Surrogate-model predictions

Within ML-HSE06, a nearest-neighbor pair of a W atom occupying a Ga site and a Si atom occupying a N site in hexagonal GaN is found to have a binding energy (positive if they attract) (between neutral defects) of 2.85 eV.

A single B atom replacing Mg immediately neighbouring interstitial Ni in rock-salt MgO was studied in surrogate HSE06, where its energy lowering upon pairing, B_Mg(0) + Ni_i(0) → B_Mg–Ni_i(0) equals 1.8 eV.

Within estimated r2SCAN, Re migration by the interstitial mechanism in Si (Fd-3m) (diamond-cubic, charge -1) is found to have a long-range migration barrier of 1.52 eV.

Chromium migration by the interstitial mechanism in BAs (F-43m) (zinc-blende, charge +3) was studied in surrogate HSE06, where its activation energy for migration equals 2.16 eV.

An extra, interstitial K atom beside a Cu atom at an interstitial site in zinc-blende ZnS was studied in ML-HSE06, where its binding energy with the Fermi level at the conduction band's bottom equals 0.61 eV.

Within estimated r2SCAN, As on the Y site paired with a Y vacancy in the -1 charge state in Y2O3 (Ia-3) (bixbyite) is found to have a long-range migration barrier of 2.8 eV.

The Li_Hf-V_O pair in monoclinic HfO2 (P21/c) was studied in estimated HSE06, where its complex binding energy for total charge -3 equals 0.22 eV.

Within ML-predicted HSE06, the nearest-neighbour configuration of an interstitial Cl atom and an empty Si lattice site in zircon-type HfSiO4 is found to have a defect-pair binding energy for v_Si(0) + Cl_i(+2) → v_Si–Cl_i(+2) of 3.74 eV.

Interstitial Co next to interstitial Ge in quartz-type GeO2 was studied in ML-HSE06 (remark: shallow levels aren't counted), where its transition level above valence band (+4/+3) equals 1.32 eV.

Sb on the C site next to interstitial Cu in diamond was studied in ML-HSE06 (remark: shallow levels aren't counted), where its transition level above valence band (+2/+1) equals 2.16 eV.

Within ML-estimated r2SCAN, vacancy-assisted C on O sites (with V_O), q = 0 in SnO (tetragonal) is found to have a migration enthalpy of 1.53 eV.

Migration of interstitial Zr in TiO2 (I41/amd) (anatase, charge +2) was studied in ML-predicted HSE06, where its migration barrier equals 1.46 eV.

The C_O substitutional defect with Zn substituting for Si as its nearest neighbour in orthorhombic Si2N2O was studied in surrogate HSE06, where its binding energy of the neutral pair equals 2.56 eV.

The nearest-neighbour pair of In at a site normally held by W and Ta at a site normally held by W in 2H-WSe2 (P63/mmc) was studied in ML-HSE06 (remark: shallow levels aren't counted), where its -1/-2 thermodynamic level below the CBM equals 0.76 eV.

The C_O-K_Zr complex in HfZrO4 (Pc) (an ordered alloy) was studied in estimated HSE06 (remark: shallow levels aren't counted), where its -1/-2 transition level relative to the CBM (downward) equals 1.9 eV.

A Sb atom occupying a Si site paired with Y substituting for C in 4H-SiC (P63mc) was studied in ML-estimated HSE06 (remark: shallow levels aren't counted), where its ε(+1/0) measured down from the conduction band edge equals 1.64 eV.

Within estimated HSE06, interstitial Bi in charge state +3 in BN (F-43m) (zinc-blende) is found to have a migration enthalpy of 3.85 eV.

The I-on-O substitution as a nearest neighbour of Nb occupying one Sn site in cassiterite (SnO2) was studied in estimated HSE06 (remark: shallow levels aren't counted), where its ε(+4/+2) − E_V equals 0.2 eV.

Within ML-HSE06, Zn on Si's site next to interstitial C in α-quartz SiO2 (remark: shallow levels aren't counted) is found to have a transition level above valence band (-1/-2) of 6.27 eV.

Within ML-predicted HSE06, F on the O sublattice as a nearest neighbour of a single Be atom replacing Zr in baddeleyite (ZrO2) is found to have a binding energy of the complex formed via Be_Zr(+1) + F_O(+1) → Be_Zr–F_O(+2) of 0.33 eV.

Within ML-predicted HSE06, a Sn_Al substitution beside Sc substituting for Al in wurtzite AlN (P63mc) is found to have a binding energy (positive if they attract) (Fermi level at mid-gap) of -0.02 eV.

The nearest-neighbour pair of one Be atom in an interstitial position and one Zr atom in place of a host Ga atom in zinc-blende GaAs was studied in ML-estimated HSE06, where its neutral-state association energy equals 0.39 eV.

Within estimated HSE06, the nearest-neighbour configuration of an extra Fe atom between lattice sites and O at an interstitial site in hexagonal La2O3 (remark: shallow levels aren't counted) is found to have a +1/0 thermodynamic level (from VBM) of 1.89 eV.

Within ML-HSE06, zinc in place of one gallium atom next to interstitial chromium in zinc-blende GaP (F-43m) is found to have a pair binding energy for a Fermi level at the conduction band's bottom of 0.16 eV.

Interstitial H beside Br in place of one S atom in bulk 2H-WS2 was studied in ML-HSE06, where its binding energy (positive if they attract) (Br_S(+1) + H_i(-1) → Br_S–H_i(0)) equals 0.81 eV.

The first-neighbour pair formed by one Cl atom in an interstitial position and As at a site normally held by Ge in diamond-cubic Ge was studied in ML-HSE06 (remark: shallow levels aren't counted), where its position of the +1/0 level above the VBM equals 0.33 eV.

Substitutional Se on the Ti sublattice diffusing with a Ti vacancy in TiN (Fm-3m) (rock-salt) was studied in ML-r2SCAN, where its migration barrier equals 4.02 eV.

A K atom occupying a Si site next to interstitial Co in zinc-blende SiGe (F-43m) (an ordered alloy) was studied in ML-estimated HSE06 (remark: shallow levels aren't counted), where its thermodynamic +1/0 level above the valence band equals 0.14 eV.

Within ML-predicted HSE06, the Na_i defect directly beside K at a site normally held by Si in zircon, ZrSiO4 (remark: shallow levels aren't counted) is found to have a (0/-1) level measured from the valence band maximum of 2.22 eV.

The Li-on-Si substitution as a nearest neighbour of an extra Na atom between lattice sites in β-Si3N4 (P63/m) was studied in estimated HSE06, where its binding energy (positive if they attract) (between neutral defects) equals 5.85 eV.

Within ML-predicted r2SCAN, the -1 state of N_int in Al2O3 (corundum) is found to have an activation energy for migration of 1.68 eV.

Within ML-HSE06, a Be_Ga substitution beside an As_Ga substitution in zinc-blende GaSb is found to have a complex binding energy for total charge -1 of 0.09 eV.